Predictions of a model fitted to DFT.

[ML-r2SCAN shifted to the HSE06 gap] K4HfO4 in P-1, No. 2: linear absorption coefficient (direct transitions, 589 nm) = 0.0 per μm
[ML-r2SCAN+rVV10 shifted to the HSE06 gap] Rb2BaPbCl6 in P21/c: linear absorption coefficient (direct transitions, 589 nm) = 0.0 per μm
[ML-r2SCAN+U shifted to the HSE06 gap] Sr4CoHfO8 in Cmmm, No. 65: linear absorption coefficient (direct transitions, 589 nm) = 0.0 per μm
[ML-r2SCAN shifted to the HSE06 gap] Tl2GeO4 in Fd-3m, No. 227: linear absorption coefficient (direct transitions, 589 nm) = 0.0 per μm
[ML-r2SCAN+rVV10 shifted to the HSE06 gap] Nb3GeBr4Cl3 in P3m1: linear absorption coefficient (direct transitions, 589 nm) = 5.2 per μm
[ML-r2SCAN+rVV10 shifted to the HSE06 gap] Tl2PbMn2F8 in R-3m: linear absorption coefficient (direct transitions, 589 nm) = 0.0 per μm
[ML-r2SCAN shifted to the HSE06 gap] CaSbO2Cl in P-1, No. 2: linear absorption coefficient (direct transitions, 589 nm) = 0.0 per μm
[ML-r2SCAN shifted to the HSE06 gap] Yb3Tm3Al4O15 in Pnma, No. 62: linear absorption coefficient (direct transitions, 589 nm) = 0.0 per μm
[ML-r2SCAN+rVV10 shifted to the HSE06 gap] Fr2PS5 in P-1, No. 2: linear absorption coefficient (direct transitions, 589 nm) = 0.0 per μm
[ML-r2SCAN shifted to the HSE06 gap] RbGaSi3O8 in P-1, No. 2: linear absorption coefficient (direct transitions, 589 nm) = 0.0 per μm
[ML-r2SCAN shifted to the HSE06 gap] Sr4CdFe2O6S2 in P-4m2, No. 115: linear absorption coefficient (direct transitions, 589 nm) = 0.0 per μm
[ML-r2SCAN shifted to the HSE06 gap] Bi2AgO2Cl in R-3m, No. 166: linear absorption coefficient (direct transitions, 589 nm) = 0.5 per μm
[ML-r2SCAN shifted to the HSE06 gap] Tl3Sc3TcO8 in R-3m, No. 166: linear absorption coefficient (direct transitions, 589 nm) = 0.1 per μm
[ML-r2SCAN+rVV10 shifted to the HSE06 gap] Cs5CeS5 in C2/m: linear absorption coefficient (direct transitions, 589 nm) = 0.4 per μm
[ML-r2SCAN+rVV10 shifted to the HSE06 gap] TlGa5S8 in P-42m, No. 111: linear absorption coefficient (direct transitions, 589 nm) = 0.0 per μm
[ML-r2SCAN+rVV10 shifted to the HSE06 gap] K2Mg2S3 in I-4m2, No. 119: linear absorption coefficient (direct transitions, 589 nm) = 0.0 per μm